# Estimates from a network trained on simulations for materials that may not exist

[ML-r2SCAN+rVV10 with HSE06 band edges] Fm-3m Cs2TeCl6(110) on Pbcn MgNb2O6(010), fit 2: valence offset (film less substrate) = 0.84 eV
[ML-r2SCAN] Fe74Co11B15 amorphous alloy (at.%) (remark: a learned potential made the glass): density = 7.56 g/cm³
[ML-r2SCAN+rVV10] monolayer SnSe on RuO2(110): unrelaxed work of separation = 1.81 J/m²
[ML-r2SCAN] LaRu2 (Fd-3m): plasma frequency = 3.98 eV
[ML-r2SCAN with HSE06 band edges] FeInTeO6 (P321), nitrogen dopant on an oxygen site (remark: further charges may be stable): transition level above valence band (0/-1) = 2.36 eV
[ML-HSE06] Rb2HgPdF6 (I4/mmm): predicted band gap = 2.82 eV
[ML-r2SCAN] Zr3V on HfO2 (remark: a learned potential made the glass): unrelaxed work of separation = 3.84 J/m²
[ML-r2SCAN with HSE06 band edges] CsBaCaH3S (I4mm), gold dopant on a sulfur site, in the growth that favours it most (remark: further charges may be stable): formation energy with Fermi level in mid gap = 1.54 eV
[ML-r2SCAN] BaLaMgSbO6 (Pc), La–Ba exchange defect, charge: 0: energy to exchange two nearby atoms = 0.22 eV
[ML-HSE06+D3] NaAcSiSe4 (P21/m): predicted band gap = 2.86 eV
[ML-r2SCAN, from the Fermi surface] Sr3CaSb4N4 (Pmm2): mean plasma frequency = 3.86 eV
[ML-r2SCAN+rVV10 with HSE06 band edges] V(110) deposited on LiTaO3(10−10): electron barrier = 0.76 eV